# Neural-network predictions (not first-principles results)

Formula; Space group; Case; Theory; Remark; Result
Ba2Tl3Sn; #156; -; ML-r²SCAN; -; plasma frequency 2.2 eV
ScInFeTe4; #4; (101) facet; ML-r²SCAN; -; surface energy 0.2 J/m²
Ba3Al14O24; #8; H at an interstitial site, in the growth that favours it most; ML-r2SCAN with HSE06 band edges; further charges may be stable; formation energy with Fermi level in mid gap 0.8 eV
Ba5CdO6; #12; migration of the O vacancy, ion charge: -2, path: the easiest; ML-r2SCAN on a learned potential's paths; -; migration barrier 0.6 eV
Al0.8125Ga0.1875As0.5625P0.4375–Ge heterointerface (substrate: Si0.25Ge0.75(001)); -; -; ML-HSE06 + spin-orbit coupling; this method failed a lab check; hole barrier from the first layer into the second -1.3 eV
Li2CdCl4; C2/c; -; ML-r²SCAN; -; electronic permittivity by r2SCAN 2.9
NbZrAsO6; #2; -; ML-r²SCAN; -; formation energy -2.7 eV per atom
full-Heusler ScCo2Ge; -; -; ML-r²SCAN; -; formation energy -0.4 eV per atom
bilayer TaRuTe4; -; -; ML-r2SCAN+rVV10; this method failed a lab check; work of separation 0.36 J/m²
Cs3Y2ScS6; C2/m; -; ML-r²SCAN; -; bulk modulus 46 GPa
NiGeO3; #148; -; ML-r²SCAN; without LO-TO splitting; highest zone-center phonon 697 cm⁻¹
β-(AlxIn1−x)2O3 (x = 0.75)–β-AlInxGa1−xO3 (x = 0.25) heterointerface (substrate: β-Al1.25Ga0.75O3(−201)); -; -; an ML model of a dielectric-dependent hybrid + spin-orbit coupling; this method failed a lab check; electron barrier from the first layer into the second -0.3 eV